Calculated results with some random noise added

{"compound": "HfO2", "space_group": "Pca21", "system": "first-neighbour pair formed by an interstitial H atom and Mg occupying one Hf site", "method": "approximate HSE06", "energy of the -1/-3 transition above the valence band top [eV]": 4.56}
{"compound": "TiO2", "space_group": "P42/mnm", "system": "migration of interstitial iron, rutile, charge +3, unpaired electrons: 3", "method": "approximate r2SCAN", "remark": "The test that the top is a first-order saddle didn't settle; If the spin changes on the way, to 5 unpaired electrons, the barrier in r2SCAN could be as low as 0.20 eV; In HSE06 the form with 5 unpaired electrons is 0.30 eV lower, and its own barrier is 0.24 eV", "activation energy for migration (along [0 0 1]) [eV]": 0.58}
{"compound": "3C-SiC", "space_group": "F-43m", "system": "B substituting for Si adjacent to N substituting for C", "method": "approximate HSE06", "energy lowering upon pairing, B_Si(-1) + N_C(+1) → B_Si–N_C(0) [eV]": 1.05}
{"compound": "HfZrO4", "space_group": "Pc", "system": "migration of interstitial sulfur, ordered ferroelectric, charge +2", "method": "approximate r2SCAN", "hopping barrier for long-range diffusion (along [1 0 0]) [eV]": 1.71}
{"compound": "α-Al2O3", "space_group": "R-3c", "system": "Y on Al's site next to a vacancy of Al", "method": "approximate HSE06", "remark": "the host may rearrange around Y_Al–v_Al(+3); Y_Al–v_Al(+2) can rearrange into a lower defect; the host may rearrange around Y_Al–v_Al(+2); Y_Al–v_Al can rearrange into a lower defect", "thermodynamic charge transition level (+3/+2) from the valence band [eV]": -0.5}
{"compound": "2H-MoS2", "system": "C replacing a S atom paired with substitutional F on the S sublattice", "method": "approximate HSE06", "binding energy in the neutral charge state [eV]": 0.62}
{"compound": "wurtzite GaN", "system": "In on Ga's site next to Zn on Ga's site", "method": "approximate HSE06", "neutral binding energy [eV]": -0.2}
{"compound": "diamond-cubic Ge", "space_group": "Fd-3m", "system": "complex of a N_Ge substitution and an O atom at an interstitial site", "method": "approximate HSE06", "complex binding energy with E_F at mid-gap [eV]": 1.04}